These calculated values have been blurred a little, so none is exact.

Result for the Cl_O–Ge_Al pair in corundum (Al2O3), approximate DFT-HSE06 level, transition level below conduction band (-1/-2): 0.48 eV.
In this work, the transition level below conduction band (0/-2) for the C_N–Si_B pair in h-BN (remark: C_N–Si_B(-2) may not be converged) at the approximate DFT-HSE06 level is about 1.2 eV.
The entry for Si on Hf's site next to Ti on Hf's site in monoclinic HfO2 (P21/c) (remark: the host may rearrange around Si_Hf–Ti_Hf(+2)) records the approximate DFT-HSE06 transition level below conduction band (+2/+1) as about 5.73 eV.
Approximate DFT-HSE06 transition level below conduction band (+4/+3) for the C_O–Y_Al pair in α-Al2O3 (R-3c) (remark: C_O–Y_Al(+4) may not be converged; the host may rearrange around C_O–Y_Al(+4)): 6.1 eV.
For Al vacancy in wurtzite AlN (P63mc) (remark: v_Al can rearrange into a lower defect), the transition level below conduction band (0/-1) expected from approximate DFT-HSE06 is about 3.84 eV.
For the Y_Ca–V_F pair in CaF2 (Fm-3m) (remark: at or just beyond a band edge in HSE06), the transition level below conduction band (-1/-2) at the approximate DFT-HSE06 level of theory is about -0.6 eV.
Question: For Sc on Hf's site next to Ti on Hf's site in HfO2 (Pca21), what is the transition level below conduction band (-2/-3) in approximate DFT-HSE06? Answer: about 0.4 eV.
